Surrogate-model predictions for materials that may not exist (not first-principles results).

## Ruddlesden-Popper K3Ni2F7
ML-DFT-HSE06 results
reflectance below the gap: 0.0368

## La3Pd6Zr5 (space group Pmmn)
ML-DFT-r2SCAN results
states at Fermi level with spin-orbit coupling: 0.82 per eV per atom

## Lu2CoS4 (space group Fd-3m)
ML-r²SCAN and HSE06 results
reflectance below the gap: 0.170

## Y3NiPd2S3 (space group P-62m)
ML-DFT-r2SCAN results
wavelength (dip in reflectance): 485 nm